Estimated by a model fitted to DFT

## monoclinic HfO2, Ti-on-Hf substitution as a nearest neighbour of substitutional P on the O site
ML-estimated HSE06 results
remark: shallow levels aren't counted
E(+7/+5) − E_VBM: 1.13 eV

## silicon, Se at a Si site beside Ag in place of one Si atom
estimated HSE06 results
remark: shallow levels aren't counted
position of the 0/-1 level above the VBM: 0.96 eV

## α-Al2O3 [R-3c], single Cd atom replacing Al and an interstitial F atom side by side
estimated HSE06 results
remark: shallow levels aren't counted
energy of the -1/-2 transition above the valence band top: 2.37 eV

## 4H-SiC, one F atom in place of a host C atom and Pd on the Si sublattice side by side
ML-estimated HSE06 results
remark: shallow levels aren't counted
transition level for +1/0 relative to the VBM: 1.66 eV

## quartz (SiO2) [P3221], As on O's site next to interstitial K
ML-HSE06 results
remark: shallow levels aren't counted
thermodynamic +3/+2 level above the valence band: 0.67 eV

## beta-Ga2O3, Be_Ga substitution beside an As_Ga substitution
ML-HSE06 results
remark: shallow levels aren't counted
transition level above valence band (+1/-1): 3.31 eV